triclinic In3Pd4Hf2 (P-1, #2); ML-DFT (r2SCAN); plasma frequency: 3.02 eV
monoclinic RhCo2 (C2/m, #12); ML-r²SCAN, from the Fermi surface; average plasma frequency: 5.66 eV